These calculated values have been blurred a little, so none is exact

approximate HSE06 run on monoclinic HfO2, C_O-F_i complex (remark: C_O–F_i(+4) can rearrange into a lower defect; C_O–F_i can rearrange into a lower defect; F_i can rearrange into a lower defect) finished: reaction energy gain for C_O(+5) + F_i(-1) → C_O–F_i(+4) = 3.14 eV